A fitted model's guesses (not calculations).

Task: estimate the ML-DFT (r2SCAN) result for Ta3AgSe6O2 (Fmm2) (remark: without LO-TO splitting).
Answer: ω_max(Γ) 607 cm⁻¹

Task: estimate the ML-r2SCAN+U result for CaMn3(As2O7)2 (P21/c) (remark: without LO-TO splitting).
Answer: ω_max(Γ) 922 cm⁻¹

Task: estimate the ML-PBE0 result for Al2Si2O7 (P-1) (remark: without LO-TO splitting).
Answer: ω_max(Γ) 1123 cm⁻¹

Q: What does ML-DFT (r2SCAN) give for Li8YAl7Se8S8 (Cc) (remark: without LO-TO splitting)?
A: The ω_max(Γ) is 489 cm⁻¹.

Q: What does ML-r2SCAN+rVV10 give for MgZnTe2 (R3m) (remark: without LO-TO splitting)?
A: The ω_max(Γ) is 275 cm⁻¹.

Task: estimate the ML-r2SCAN+rVV10 result for La3Mg2ScTe8 (Cm) (remark: without LO-TO splitting).
Answer: ω_max(Γ) 251 cm⁻¹

Q: What does ML-r2SCAN+U give for Y2Zn2O5 (Fdd2) (remark: without LO-TO splitting)?
A: The ω_max(Γ) is 633 cm⁻¹.

Q: What does ML-r2SCAN+rVV10 give for Li2ZnInPdF10 (Cc) (remark: without LO-TO splitting)?
A: The ω_max(Γ) is 602 cm⁻¹.

Task: estimate the ML-r2SCAN+U result for RaAl4Sb2MoO13 (Pnma) (remark: without LO-TO splitting).
Answer: ω_max(Γ) 982 cm⁻¹

Task: estimate the ML-r2SCAN+rVV10 result for GaS2 (P-1) (remark: without LO-TO splitting).
Answer: ω_max(Γ) 475 cm⁻¹

Task: estimate the ML-DFT (r2SCAN) result for Ca2YbSbO6 (Pc) (remark: without LO-TO splitting).
Answer: ω_max(Γ) 697 cm⁻¹

Task: estimate the ML-r2SCAN0 result for CsRb2AgF4 (Cmcm) (remark: without LO-TO splitting).
Answer: ω_max(Γ) 363 cm⁻¹